## Gd3S4Cl (space group Cc)
ML-DFT-HSE06 results
estimated energy gap: 2.89 eV

## orthorhombic DySrSb (space group Pnma, no. 62)
ML-DFT-HSE06 results
remark: 4f levels left out
estimated energy gap: 0.00 eV

## Ge8H5NS2 (space group P-1)
ML-DFT-HSE06 results
estimated energy gap: 1.49 eV

## tetragonal Li₇CoN₄ (space group P4₂/nmc, no. 137)
ML-DFT-HSE06 results
estimated energy gap: 1.28 eV